Properties predicted by machine learning for possibly hypothetical materials (not simulated directly)

| Crystal | Space group | Method | Direction-averaged surface stress (tensile positive) [N/m] |
|---|---|---|---|
| TlBe2(GaO3)F2(0001) surface | R32 | ML-r²SCAN | 0.1 |